At the ML-r²SCAN+U level, cubic ErCo3Fe4O12 [Im-3, no. 204] shows a F<sub>vib</sub> including zero-point energy at 298 K of 48 meV atom⁻¹.

At the ML-DFT-r2SCAN level, C<sub>12</sub>H<sub>16</sub>INO<sub>2</sub>S [P2<sub>1</sub>, no. 4] shows a F<sub>vib</sub> including zero-point energy at 298 K of 189 meV atom⁻¹.

According to ML-r²SCAN+rVV10, BaCa2Bi2 [P-3m1] has a F<sub>vib</sub> including zero-point energy at 298 K of -64 meV atom⁻¹.

At the ML-DFT-r2SCAN level, ordered BaHf<sub>0.5</sub>Ti<sub>0.5</sub>N<sub>2</sub> [P4mm, no. 99] shows a F<sub>vib</sub> including zero-point energy at 298 K of 19 meV atom⁻¹.

According to ML-DFT-r2SCAN, MgBeS<sub>2</sub> [Pna2<sub>1</sub>, no. 33] has a F<sub>vib</sub> including zero-point energy at 298 K of 31 meV atom⁻¹.

According to ML-r²SCAN+rVV10, Li<sub>2</sub>Tl<sub>2</sub>GeS<sub>4</sub> [P2<sub>1</sub>2<sub>1</sub>2, no. 18] has a F<sub>vib</sub> including zero-point energy at 298 K of -26 meV atom⁻¹.

According to ML-r²SCAN+U, monoclinic Li2CoReO6 [P2_1/c, no. 14] has a F<sub>vib</sub> including zero-point energy at 298 K of 56 meV atom⁻¹.

According to ML-r²SCAN+U, PbVO<sub>4</sub> [I-4, no. 82] has a F<sub>vib</sub> including zero-point energy at 298 K of 21 meV atom⁻¹.

According to ML-DFT-r2SCAN, YLaO<sub>3</sub> [Pnma, no. 62] has a F<sub>vib</sub> including zero-point energy at 298 K of 16 meV atom⁻¹.

According to ML-DFT-r2SCAN, CrPtAl [F-43m, no. 216] has a F<sub>vib</sub> including zero-point energy at 298 K of -10 meV atom⁻¹.

According to ML-DFT-r2SCAN, ZnAlAsS [R3m, no. 160] has a F<sub>vib</sub> including zero-point energy at 298 K of -1 meV atom⁻¹.

According to ML-DFT-r2SCAN, Ca<sub>2</sub>RhAsO<sub>6</sub> [P2<sub>1</sub>/c, no. 14] has a F<sub>vib</sub> including zero-point energy at 298 K of 44 meV atom⁻¹.

At the ML-r²SCAN+rVV10 level, PtSnS [R3] shows a F<sub>vib</sub> including zero-point energy at 298 K of -14 meV atom⁻¹.

At the ML-r²SCAN+U level, Ba3FeRhO6 [R-3c] shows a F<sub>vib</sub> including zero-point energy at 298 K of 15 meV atom⁻¹.

At the ML-DFT-r2SCAN level, AgBiCdSiSe<sub>4</sub> [I-4, no. 82] shows a F<sub>vib</sub> including zero-point energy at 298 K of -52 meV atom⁻¹.

At the ML-DFT-r2SCAN level, tetragonal holmium pyrogermanate shows a F<sub>vib</sub> including zero-point energy at 298 K of 41 meV atom⁻¹.

According to ML-r²SCAN+U, cubic HoCu3Fe4S12 [Im-3, no. 204] has a F<sub>vib</sub> including zero-point energy at 298 K of 10 meV atom⁻¹.

According to ML-DFT-r2SCAN, Ti<sub>3</sub>S<sub>4</sub> [P6<sub>3</sub>/m, no. 176] has a F<sub>vib</sub> including zero-point energy at 298 K of 16 meV atom⁻¹.

According to ML-DFT-r2SCAN, CuHg<sub>2</sub>InS<sub>4</sub> [I-4, no. 82] has a F<sub>vib</sub> including zero-point energy at 298 K of -37 meV atom⁻¹.

According to ML-r²SCAN+U, HgMnF6 [R-3] has a F<sub>vib</sub> including zero-point energy at 298 K of 12 meV atom⁻¹.

At the ML-DFT-r2SCAN level, Na<sub>3</sub>ScCl<sub>6</sub> [P2<sub>1</sub>/c, no. 14] shows a F<sub>vib</sub> including zero-point energy at 298 K of -33 meV atom⁻¹.

According to ML-r²SCAN+rVV10, Ga<sub>6</sub>Si<sub>2</sub>Te<sub>11</sub>S<sub>4</sub> [I4/m, no. 87] has a F<sub>vib</sub> including zero-point energy at 298 K of -35 meV atom⁻¹.

According to ML-r²SCAN+rVV10, SrHgSbTe<sub>3</sub>As<sub>2</sub> [P6<sub>3</sub>/mmc, no. 194] has a F<sub>vib</sub> including zero-point energy at 298 K of -68 meV atom⁻¹.

According to ML-r²SCAN+rVV10, Ga<sub>3</sub>SbS<sub>2</sub> [Pmn2<sub>1</sub>, no. 31] has a F<sub>vib</sub> including zero-point energy at 298 K of -26 meV atom⁻¹.

According to ML-r²SCAN+U, Ca<sub>2</sub>Sb<sub>2</sub>MoIO<sub>12</sub> [Cc, no. 9] has a F<sub>vib</sub> including zero-point energy at 298 K of 40 meV atom⁻¹.

At the ML-r²SCAN+U level, CoHfTaO<sub>6</sub> [P4<sub>2</sub>nm, no. 102] shows a F<sub>vib</sub> including zero-point energy at 298 K of 47 meV atom⁻¹.

At the ML-DFT-r2SCAN level, Hf<sub>6</sub>Ru<sub>16</sub>Si<sub>7</sub> [Fm-3m, no. 225] shows a F<sub>vib</sub> including zero-point energy at 298 K of -9 meV atom⁻¹.

According to ML-r²SCAN+rVV10, CdIn<sub>4</sub>As<sub>4</sub>S [R3m, no. 160] has a F<sub>vib</sub> including zero-point energy at 298 K of -38 meV atom⁻¹.

According to ML-DFT-r2SCAN, SrCaV<sub>2</sub>O<sub>7</sub> [P1, no. 1] has a F<sub>vib</sub> including zero-point energy at 298 K of 38 meV atom⁻¹.

According to ML-DFT-r2SCAN, Bi<sub>2</sub>Co<sub>8</sub>O<sub>15</sub> [I4/mmm, no. 139] has a F<sub>vib</sub> including zero-point energy at 298 K of 50 meV atom⁻¹.

At the ML-DFT-r2SCAN level, V<sub>5</sub>Se<sub>3</sub> [I4/mcm, no. 140] shows a F<sub>vib</sub> including zero-point energy at 298 K of -6 meV atom⁻¹.

At the ML-r²SCAN+U level, CeSiAlO<sub>5</sub> [P3<sub>1</sub>, no. 144] shows a F<sub>vib</sub> including zero-point energy at 298 K of 62 meV atom⁻¹.